Machine-learning estimates, not calculations

formula & method & work of separation [J/m²] \\
\hline
SrTe(100) with a La2Sn2O7(100) overlayer & estimated r²SCAN+rVV10 & 1.29 \\
I4/mmm WSi2(101) on P-3m1 TiSe2(0001) & estimated r²SCAN+rVV10 & 0.7 \\